Estimated by a model fitted to DFT

* film of tetragonal LuVO4(100) on cubic K2PtCl6(111): surrogate r²SCAN+rVV10 work of interfacial separation 0.51 J/m2
* film of trigonal IrGe4(10-11) on cubic HfN(100): surrogate r²SCAN+rVV10 work of interfacial separation 2.19 J/m2